Estimates, from a fitted model

# ML-estimated fundamental band gap [eV]
NaGaS2 3.55
ScTlO2 2.55
Rb0.9Tl0.1GdS2 3.47
Cd0.77Zn0.23Se 1.83
Yb3SbO7 3.89
CsCdFeSe3 1.28
EuCdSiSe4 2.42
LiFe3O8 0.88
CsErCdS3 3.22
Gd2VCoO6 1.02
K2GeTeO6 4.09
K2Ge(BrO3)6 4.67
Ti0.94Mn0.06O2 3.03
CdTe0.85Se0.15 1.41
Cu2PdO4 1.02
La5Sb3As2S9 1.32
Ba2Ta2Zn3Sb2O7 1.30
As1.2P0.8HgO6 3.60
Eu3Sc4S9 1.61
HfN1.03P0.3 1.32
TlRbSe2 1.66
HfTi2N4 1.01
I-4 GaBiSeCl4 2.62
K2SI6 1.56
PbV0.22Te1.78 0.20
P-1 C7H3SbNO5 2.84
TbSe12 1.43
In2La(AsO4)3 3.90
I4/mcm CsSn2Cl3.95Br1.05 3.77
GdBr0.5I0.5O 4.70
CuI1.9Br0.1 1.53
Pb0.78Cd0.22Te 0.41